Surrogate-model predictions

Calculations on NbAu₂(101̄0) (P6/mmm) on KErS₂(101̄4) (R3̄m) with ML-estimated r²SCAN+rVV10 (remark: this method failed a lab check: work of separation) yield a work of separation of 1.7 J/m². With ML-estimated r²SCAN+rVV10, we obtain for Fm-3m Fe3Si(110) on Pnma CsPbBr3(010) (remark: this method failed a lab check: work of separation) a work of separation of 0.9 J/m². Calculations on BaAg₅(0001) (P6/mmm) on SnNb₂O₆(100) (C2/c) with ML-estimated r²SCAN+rVV10 (remark: this method failed a lab check: work of separation) yield a work of separation of 1.2 J/m². Calculations on Fm-3m KI(110) on P21/c TaON(100) with ML-estimated r²SCAN+rVV10 yield a work of separation of 0.4 J/m². With ML-estimated r²SCAN+rVV10, we obtain for Pm-3m LaPd3(110) on R-3m TlBiS2(10-14) (remark: this method failed a lab check: work of separation) a work of separation of 1.7 J/m². Calculations on Fm-3m Pb(110) on Fd-3m Ge(111) with ML-estimated r²SCAN+rVV10 (remark: this method failed a lab check: work of separation) yield a work of separation of 1.4 J/m². With ML-estimated r²SCAN+rVV10, we obtain for Nb₃B₄(001) (Immm) on Au(110) (Fm3̄m) a work of separation of 3.6 J/m². With ML-estimated r²SCAN+rVV10, we obtain for V₃Sb(110) (Pm3̄n) on WTe₂(001) (Pmn2₁) a work of separation of 2 J/m². Calculations on Pa-3 PdSb2(100) on Pm-3m BaMoO3(100) with ML-estimated r²SCAN+rVV10 yield a work of separation of 1 J/m². Calculations on NbIr₃(111) (Pm3̄m) on ScNi₂(110) (Fd3̄m) with ML-estimated r²SCAN+rVV10 yield a work of separation of 4.6 J/m². With ML-estimated r²SCAN+rVV10, we obtain for Ti(101̄0) (P6₃/mmc) on Ga(001) (Cmce) a work of separation of 3.2 J/m². Calculations on Pt₂Si(101) (I4/mmm) on Pd₇Se₄(010) (P2₁2₁2) with ML-estimated r²SCAN+rVV10 yield a work of separation of 2.3 J/m². Calculations on Pm-3m FeRh(110) on P4/mbm RbAlF4(001) with ML-estimated r²SCAN+rVV10 (remark: this method failed a lab check: work of separation) yield a work of separation of 0.2 J/m². Calculations on BaZnOS(010) (Cmcm) on BaTiO₃(100) (P4mm) with ML-estimated r²SCAN+rVV10 yield a work of separation of 0.6 J/m². Calculations on CoSi₂(111) (Fm3̄m) on CaZnF₄(112) (I4₁/a) with ML-estimated r²SCAN+rVV10 (remark: this method failed a lab check: work of separation) yield a work of separation of 1.1 J/m². With ML-estimated r²SCAN+rVV10, we obtain for YGe(001) (Cmcm) on CrO₂(101) (P4₂/mnm) a work of separation of 2.7 J/m². Calculations on Fd-3m YPt2(100) on P-4m2 AlInAs2(001) [zincblende (100)] with ML-estimated r²SCAN+rVV10 (remark: this method failed a lab check: work of separation) yield a work of separation of 2.2 J/m². Calculations on NbO(100) (Pm3̄m) on GaSb(100) (F4̄3m) with ML-estimated r²SCAN+rVV10 (remark: this method failed a lab check: work of separation) yield a work of separation of 2.5 J/m². Calculations on Ti₂GaN(0001) (P6₃/mmc) on Nb₃Sn(111) (Pm3̄n) with ML-estimated r²SCAN+rVV10 yield a work of separation of 3.9 J/m². With ML-estimated r²SCAN+rVV10, we obtain for I41md NbAs(001) on I41/a SrZnF4(001) (remark: this method failed a lab check: work of separation) a work of separation of 1.5 J/m². Calculations on Rh₂P(111) (Fm3̄m) on IrO₂(101) (P4₂/mnm) with ML-estimated r²SCAN+rVV10 yield a work of separation of 2.2 J/m². Calculations on CaSnO₃(100) (Pnma) on LaAlO₃(101̄4) (R3̄c) with ML-estimated r²SCAN+rVV10 yield a work of separation of 3.8 J/m². With ML-estimated r²SCAN+rVV10, we obtain for LaZn(100) (Pm3̄m) on La₂Hf₂O₇(110) (Fd3̄m) (remark: this method failed a lab check: work of separation) a work of separation of 1 J/m². Calculations on IrO₂(110) (P4₂/mnm) on Cu₂CdGeS₄(010) (Pmn2₁) with ML-estimated r²SCAN+rVV10 (remark: this method failed a lab check: work of separation) yield a work of separation of 1.5 J/m².